Estimates, from a fitted model

For each compound: ML-estimated volume per atom [Å³]; ML-estimated Debye temperature [K]; ML-estimated formation enthalpy [eV/at.]; ML-estimated total thermal conductivity [W/(m K)]
H2Ni 5.8 590 0.01 40.3
zinc calcium fluoride (Zn0.75Ca0.25F2) 12.3 370 -3.0 2.49
NdCd3 intermetallic 24 200 -0.36 26.3
LuLaAl intermetallic 27 200 -0.36 6.0
niobium bismuth antimonide (Nb3Bi0.6Sb0.4) 18.7 300 -0.21 5.8
strontium barium magnesium hydride (Sr0.1Ba1.9MgH6) 14.4 340 -0.54 3.19
K4Mo21S25 20 260 -0.8 2.51
RbSn2V3O12 15.3 370 -2.2 3.30
Tb2Zn intermetallic 26 210 -0.30 8.2
HoFeGe2O7 12.1 460 -2.4 3.99
lithium rhenium platinum oxide (Li4RePtO6) 9.3 420 -1.8 2.93
Sr2Te7P2 33 150 -0.67 0.82
cerium hafnium fluoride (CeHfF7) 16.1 290 -4.2 2.06
HoAsAu 21 230 -1.0 1.92
FeAl2S4 (iron thioaluminate) 19.0 370 -1.2 2.80
YbK 53 110 0.02 14.7